We used a machine-learned model to estimate what the named method would give for every value below; these are not calculations or measurements. Some random noise has been added.

The estimated hybrid DFT (HSE06) number for the binding energy of the complex (energy released on pairing) for neutral pair from neutral constituents of the (Mn_i + Co_i) complex in zinc-blende gallium monophosphide is 1.2 eV.
For the relaxed work of separation (cost per unit area of detaching the film, with the impurity on the more favourable face) of the interface between Bi(0001) and ZrSiO4(101) containing 1.25 ML of B (remark: not checked against measurements), estimated DFT (r2SCAN) yields about 1.0 J/m2.
We report the estimated r²SCAN+rVV10 relaxed work of separation (impurity left on the energetically preferred surface) for the Zr(0001)-on-Ti-terminated TiB2(0001) interface carrying N at a coverage of 0.42 ML (remark: this method has passed no lab check, and failed one on pairs that react) as 4.52 J/m2.
If you need the work of separation (relaxed separated slabs minus the joined interface, per unit area, with the impurity on its preferred side) for Cu(001) on Mo2C(111) with F at 6.1 atoms per nm² between them (remark: this method has passed no lab check, and failed one on pairs that react), estimated r²SCAN+rVV10 gives 1.0 J/m2.
Estimated hybrid DFT (HSE06) predicts the E_b (neutral defects, energy cost of separating the pair) for Bi on Ge's site next to Re on Ge's site in diamond-cubic Ge (Fd-3m) to be 1.07 eV.
If you need the relaxed work of separation for SnO2(110) covered first with 1.3e15 atoms/cm² of N and then with Al(111) (remark: this method failed a lab check: a work of adhesion's change between two substrates), estimated r²SCAN+rVV10 gives 2.91 J/m2.
Note that the estimated DFT (r2SCAN) relaxed separation work for a film of TiAl(101) on polar orthorhombic hafnia-structured HfO2(210) with an amount of Al equivalent to 0.38 ML at the interface (remark: not checked against measurements) is 1.52 J/m2.
The predicted segregation energy (best interface site versus semiconductor bulk, negative values favour pile-up) for the Ru_i defect at the junction of BeAu and Si(001) (remark: an idealized interface), using estimated DFT (r2SCAN), is about -2.0 eV.
Modelling Ba on Mo's site next to Li on Mo's site in 2H-MoS2 (P63/mmc) with estimated hybrid DFT (HSE06), one finds that the binding energy (positive if they attract) (between neutral defects) is 0.95 eV.
In estimated hybrid DFT (HSE06), the association energy for neutral pair from neutral constituents (energy cost of separating the pair) associated with the lanthanum–nickel complex (La_{Si}–Ni_{i}) in diamond cubic silicon (Fd-3m, #227) is 1.66 eV.
According to estimated hybrid DFT (HSE06), the binding energy (positive if they attract) (between neutral defects) for the Te(O)–Mn(Ti) center in rutile TiO₂ (P4₂/mnm) equals about 1.56 eV.
Checked the estimated hybrid DFT (HSE06) binding energy (positive if they attract) (between neutral defects) for the Sn–Nb complex (Sn_Si–Nb_i) in zircon-type hafnium(IV) silicate and got about 1.2 eV.
